F5GeNi [No. 2] was studied in ML-r²SCAN+U shifted to the HSE06 gap, where its birefringence at 589 nm equals 0.037.
the copper aluminum chloride CuAl2Cl8 [No. 14] was studied in ML-r²SCAN+rVV10 shifted to the HSE06 gap, where its birefringence at 589 nm equals 0.100.
Within ML-r²SCAN shifted to the HSE06 gap, BaO6Sr2 [No. 12] is found to have a birefringence at 589 nm of 0.113.
Within ML-r²SCAN shifted to the HSE06 gap, CsInSn2F8 [P-1] is found to have a birefringence at 589 nm of 0.067.
H2LiN [No. 113] was studied in ML-r²SCAN shifted to the HSE06 gap, where its birefringence at 589 nm equals 0.0247.
the thallium strontium uranium sulfide TlSr2US5 [No. 71] was studied in ML-r²SCAN+rVV10 shifted to the HSE06 gap, where its birefringence at 589 nm equals 0.200.
the rubidium uranium selenide Rb4USe4 [No. 121] was studied in ML-r²SCAN+rVV10 shifted to the HSE06 gap, where its birefringence at 589 nm equals 0.029.
Within ML-r²SCAN shifted to the HSE06 gap, As6PdSe3 [No. 55] is found to have a birefringence at 589 nm of 0.53.
Within ML-r²SCAN shifted to the HSE06 gap, Ga2MoO12Se3 [No. 2] is found to have a birefringence at 589 nm of 0.143.
Br2Cl2Th [No. 65] was studied in ML-r²SCAN+rVV10 shifted to the HSE06 gap, where its birefringence at 589 nm equals 0.164.
PuOs3Br9Cl3 [P1] was studied in ML-r²SCAN+U+rVV10 shifted to the HSE06 gap, where its birefringence at 589 nm equals 0.48.
IO5Sr2V [No. 31] was studied in ML-r²SCAN+U shifted to the HSE06 gap, where its birefringence at 589 nm equals 0.083.